Surrogate-model predictions

Task: estimate the ML-estimated HSE06 result for the Fe_Ga-Nb_Ga pair in zinc-blende GaSb.
Answer: pair binding energy (Fe_Ga(-1) + Nb_Ga(0) + h⁺ → Fe_Ga–Nb_Ga(0)) 0.05 eV

Task: estimate the estimated HSE06 result for Cu on the Zr sublattice adjacent to H at an interstitial site in HfZrO4 [Pc] (an ordered alloy).
Answer: charge-conserving binding energy for Cu_Zr(0) + H_i(+1) → Cu_Zr–H_i(+1) 0.64 eV

Task: estimate the ML-HSE06 result for O on C's site next to Te on C's site in diamond.
Answer: defect-pair binding energy for O_C(0) + Te_C(+2) → O_C–Te_C(+2) 3.36 eV

Q: What does ML-HSE06 give for Ca substituting for Zr next to the Zr vacancy in monoclinic ZrO2 (remark: shallow levels aren't counted)?
A: The energy of the 0/-2 transition above the valence band top is 1.53 eV.